amorphous Hf0.84Ta0.12Nb0.04Ox by ML-r²SCAN+rVV10 (remark: a learned potential made the glass) -> ΔE_form -3.61 eV atom⁻¹